Estimated by a model fitted to DFT

Crystal	Theory	Remark	Result
Cmcm Zr₃AlN (001) grown on Immm CsS (011)	ML-estimated r2SCAN+rVV10	this method failed a lab check: work of separation	work per unit area to separate the interface into two free surfaces 2.12 J m-2
Im-3m V(111) on R-3m B(01-12)	ML-estimated r2SCAN+rVV10	this method failed a lab check: work of separation	work per unit area to separate the interface into two free surfaces 5.54 J m-2
P6₂22 tantalum digermanide (0001) grown on Fm3̄m magnesium stannide (111)	ML-estimated r2SCAN+rVV10	this method failed a lab check: work of separation	work per unit area to separate the interface into two free surfaces 1.7 J m-2
I4/mmm titanium trialuminide (001) grown on Fd3̄m YPt₂ (111)	ML-estimated r2SCAN+rVV10	-	work per unit area to separate the interface into two free surfaces 3.96 J m-2
copper (111) on S-ended 211 MAX-type Ti₂SC (0001)	ML-estimated r2SCAN+rVV10	this method has passed no lab check, and failed one on pairs that react	reversible work per unit area to separate the interface into two free surfaces 1.82 J m-2
P4/mmm Ba₂Nb₅O₉ (001) grown on Cmcm Zr₃AlN (021)	ML-estimated r2SCAN+rVV10	-	work per unit area to separate the interface into two free surfaces 2.5 J m-2
Pm-3m Fe4N(111) on P63/mmc NbSe2(0001)	ML-estimated r2SCAN+rVV10	-	work per unit area to separate the interface into two free surfaces 2.16 J m-2
palladium (111) on B-type pentoxide-type tantalum pentoxide (111)	ML-estimated r2SCAN+rVV10	this method failed a lab check: a work of adhesion's change between two substrates	reversible work per unit area to separate the interface into two free surfaces 1.08 J m-2
Pm3̄m Ni₃Ge (110) grown on Immm LiC (011)	ML-estimated r2SCAN+rVV10	this method failed a lab check: work of separation	work per unit area to separate the interface into two free surfaces 2.48 J m-2
magnesium (0001) on monoclinic tungsten trioxide-type tungsten trioxide (1̄01)	ML-estimated r2SCAN+rVV10	this method failed a lab check: a work of adhesion's change between two substrates	reversible work per unit area to separate the interface into two free surfaces 1.66 J m-2
Fm3̄m palladium (100) grown on P2₁/c lead sesquioxide (102̄)	ML-estimated r2SCAN+rVV10	this method failed a lab check: work of separation	work per unit area to separate the interface into two free surfaces 1.65 J m-2
chromium (110) on indium oxide (112̄0) (corundum type)	ML-estimated r2SCAN+rVV10	this method failed a lab check: a work of adhesion's change between two substrates	reversible work per unit area to separate the interface into two free surfaces 3.43 J m-2
P3̄m1 MgBe₂N₂ (0001) grown on Cmcm indium(I) iodide (010)	ML-estimated r2SCAN+rVV10	-	work per unit area to separate the interface into two free surfaces 0.3 J m-2
P3̄1c Ti₆O (0001) grown on I4̄ trinickel phosphide (101)	ML-estimated r2SCAN+rVV10	-	work per unit area to separate the interface into two free surfaces 4.83 J m-2
F4̄3m titanium nickel tin (100) grown on Fd3̄m MgRh₂O₄ (100)	ML-estimated r2SCAN+rVV10	-	work per unit area to separate the interface into two free surfaces 4.33 J m-2
Fm3̄m tantalum nitride (100) grown on I4/mcm pentatungsten trisilicide (100)	ML-estimated r2SCAN+rVV10	-	work per unit area to separate the interface into two free surfaces 2.05 J m-2